Learned estimates of DFT results for possibly hypothetical materials (not simulated directly)

Crystal & Method & Remark & Elastic modulus (E) [GPa] \\
\hline
amorphous hafnium tungsten calcium oxynitride (Hf0.55W0.31Ca0.14O1.525N0.43) & ML-r2SCAN+rVV10 & a learned potential made the glass & 108 \\
amorphous Hf90B5Ti5 oxide & ML-r2SCAN+rVV10 & a learned potential made the glass & 145 \\
a-Fe0.47B0.35Ge0.1Mo0.08 & ML-r²SCAN & a learned potential made the glass; the modulus is about 15% above a fully relaxed glass's & 189 \\
amorphous silicon yttrium magnesium oxynitride (Si0.81Y0.11Mg0.08O1.2N0.444) & ML-r2SCAN+rVV10 & a learned potential made the glass & 113 \\
a-Sn0.54As0.28Ge0.18 & ML-r2SCAN+rVV10 & a learned potential made the glass & 47.2 \\
amorphous Ca35W30Se35 & ML-r2SCAN+rVV10 & a learned potential made the glass & 49.0 \\
a-Bi0.54Ti0.19Al0.16Si0.11O1.65 & ML-r2SCAN+rVV10 & a learned potential made the glass & 65 \\
amorphous In62Zn31Ga7 oxide & ML-r2SCAN+rVV10 & a learned potential made the glass & 105 \\